Estimated by a model fitted to DFT

According to estimated r2SCAN+rVV10, Pm-3m TbMg(111) on P63/mmc K3Sb(0001) (remark: this method failed a lab check: work of separation) has an interface separation energy of 0.79 J m⁻².
According to estimated r2SCAN+rVV10, Mg2NF(001) covered by ErAs(100) (remark: this method failed a lab check: work of separation) has an interface separation energy of 1.4 J m⁻².
At the estimated r2SCAN+rVV10 level, the Sc(0001)/graphite-structured C(0001) interface (remark: this method failed its lab check) shows a work of interfacial separation per unit area of 1.13 J m⁻².
At the estimated r2SCAN+rVV10 level, CaSnF6(01-12) covered by cubic GeTe(110) shows an interface separation energy of 0.35 J m⁻².
At the estimated r2SCAN+rVV10 level, the TiAl(101)/Nb2O5(111) interface (remark: this method failed a lab check: a work of adhesion's change between two substrates) shows a work of interfacial separation per unit area of 2.27 J m⁻².
According to estimated r2SCAN+rVV10, NdCuS2(001) covered by Cu(100) (remark: this method failed a lab check: work of separation) has an interface separation energy of 1.3 J m⁻².
According to estimated r2SCAN+rVV10, NdSb(100) covered by Mo2B(211) has an interface separation energy of 2.2 J m⁻².
According to estimated r2SCAN+rVV10, AlP(100) covered by Cr5B3(001) (remark: this method failed a lab check: work of separation) has an interface separation energy of 4.52 J m⁻².
According to estimated r2SCAN+rVV10, cubic CdSe(110) covered by CoGe2(110) (remark: this method failed a lab check: work of separation) has an interface separation energy of 1.21 J m⁻².
At the estimated r2SCAN+rVV10 level, the Ga(010)/KTaO3(110) interface (remark: this method failed a lab check: a work of adhesion's change between two substrates) shows a work of interfacial separation per unit area of 0.76 J m⁻².
According to estimated r2SCAN+rVV10, ZnF2(110) covered by SiC(110) [F-43m] has an interface separation energy of 2.27 J m⁻².
At the estimated r2SCAN+rVV10 level, Pt2Ge(10-11) covered by PaN(100) shows an interface separation energy of 3.51 J m⁻².
According to estimated r2SCAN+rVV10, Ba2CaWO6(112) covered by BaF2(110) has an interface separation energy of 0.98 J m⁻².
According to estimated r2SCAN+rVV10, Sc2Te3(001) covered by LaSn3(110) (remark: this method failed a lab check: work of separation) has an interface separation energy of 0.88 J m⁻².
At the estimated r2SCAN+rVV10 level, Pnma GeSe(100) on R-3m KErTe2(10-14) shows an interface separation energy of 0.44 J m⁻².
According to estimated r2SCAN+rVV10, BaNiO3(10-10) covered by SrPd2(111) (remark: this method failed a lab check: work of separation) has an interface separation energy of 2.03 J m⁻².
According to estimated r2SCAN+rVV10, P-6m2 MoP(10-11) on P6/mmm ZrB2(10-11) has an interface separation energy of 3.5 J m⁻².
According to estimated r2SCAN+rVV10, the Al(001)/SrF2(110) interface (remark: this method failed a lab check: a work of adhesion's change between two substrates) has a work of interfacial separation per unit area of 0.42 J m⁻².
According to estimated r2SCAN+rVV10, hexagonal ZnS(10-10) covered by hexagonal GaN(0001)A has an interface separation energy of 1.06 J m⁻².
At the estimated r2SCAN+rVV10 level, CdP2(010) covered by HfSiS(001) (remark: this method failed a lab check: work of separation) shows an interface separation energy of 0.39 J m⁻².
At the estimated r2SCAN+rVV10 level, CuAu(001) covered by PtSi(100) shows an interface separation energy of 3.41 J m⁻².
At the estimated r2SCAN+rVV10 level, Pm-3m YZn(110) on I-42d ZnSnAs2(110) (remark: this method failed a lab check: work of separation) shows an interface separation energy of 1.91 J m⁻².
According to estimated r2SCAN+rVV10, the Zr(0001)/B-terminated W2B(001) interface (remark: this method has passed no lab check, and failed one on pairs that react) has a work of interfacial separation per unit area of 4.72 J m⁻².
According to estimated r2SCAN+rVV10, cubic GaN(110) covered by SnS(100) has an interface separation energy of 0.95 J m⁻².
At the estimated r2SCAN+rVV10 level, the Co(0001)/MgAl2O4(001) interface (remark: this method failed a lab check: a work of adhesion's change between two substrates) shows a work of interfacial separation per unit area of 0.99 J m⁻².
According to estimated r2SCAN+rVV10, 6H SiC(0001)B covered by Ti8C5(0001) (remark: this method failed a lab check: work of separation) has an interface separation energy of 7.5 J m⁻².
At the estimated r2SCAN+rVV10 level, Ni(110) covered by Al(100) shows an interface separation energy of 4.66 J m⁻².
According to estimated r2SCAN+rVV10, In(101) covered by Nb3Au(110) has an interface separation energy of 3.03 J m⁻².
According to estimated r2SCAN+rVV10, Ba2ZrS4(001) covered by In(101) (remark: this method failed a lab check: work of separation) has an interface separation energy of 0.61 J m⁻².
At the estimated r2SCAN+rVV10 level, Fm-3m Rh(111) on Pnma IrGe(001) shows an interface separation energy of 3.65 J m⁻².
According to estimated r2SCAN+rVV10, TiSi2(001) [Cmcm] covered by TiSi(210) has an interface separation energy of 2.41 J m⁻².
At the estimated r2SCAN+rVV10 level, the Ir(001)/NbC(001) interface (remark: this method has passed no lab check, and failed one on pairs that react) shows a work of interfacial separation per unit area of 3.89 J m⁻².